Estimates for ideal, clean interfaces

hexagonal iron monostannide (10-10)/tetragonal K2HgO2(110) interface by ML-predicted r2SCAN+rVV10 (remark: this method failed a lab check: work of separation) → work of separation W_sep 1.4 J m-2
monoclinic tantalum diarsenide (20-1)/hexagonal cadmium sulfide (10-10) interface by ML-predicted r2SCAN+rVV10 (remark: this method failed a lab check: work of separation) → work of separation W_sep 0.82 J m-2
hexagonal niobium diboride (10-11)/body-centered tetragonal indium(110) interface by ML-predicted r2SCAN+rVV10 → work of separation W_sep 1.59 J m-2
fcc gold(110)/hexagonal molybdenum ditelluride (0001) interface by ML-predicted r2SCAN+rVV10 (remark: this method failed a lab check: work of separation) → work of separation W_sep 0.91 J m-2
pyrite-type palladium diarsenide (100)/cubic LaRu2(100) interface by ML-predicted r2SCAN+rVV10 → work of separation W_sep 2.83 J m-2
fcc gold(111)/monoclinic Lu2WO6(101) interface by ML-predicted r2SCAN+rVV10 (remark: this method failed a lab check: work of separation) → work of separation W_sep 0.94 J m-2
R-3m RbLuS2(10-14) on R-3m LaCuO2(01-12) by ML-predicted r2SCAN+rVV10 → work of separation W_sep 0.85 J m-2
cubic lanthanum(100)/cubic ZrIr3(100) interface by ML-predicted r2SCAN+rVV10 → work of separation W_sep 4.39 J m-2